Estimates, from a fitted model

# ML-estimated band gap [eV]; ML-estimated enthalpy of formation [eV/atom]; ML-estimated maximum zone-centre phonon frequency [wavenumbers]; ML-estimated coefficient of thermal expansion [10⁻⁶/K]; ML-estimated high-frequency dielectric constant
Ba3B1.7Sb0.3S6 (P21/c): 2.95 -1.62 877 16.0 4.7
holmium palladium iodide (HoPdI$_5$): 1.56 -1.02 206 23.8 5.2
cesium barium lanthanum oxide (CsBa$_2$La$_3$O$_7$): 4.63 -3.21 558 13.4 3.9
rubidium nickel carbide (Rb$_2$NiC$_2$): 2.10 0.03 1856 22.2 5.1
WK$_3$O$_4$F: 5.05 -2.45 962 27.5 2.5
barium gadolinium silver sulfide (BaGdAgS$_3$): 2.54 -1.87 272 14.0 6.1
Lu2Se3: 2.41 -2.02 199 9.5 6.4
rubidium iron tin iodide (Rb$_5$FeSn$_2$I$_{15}$): 1.27 -0.98 185 35.1 4.7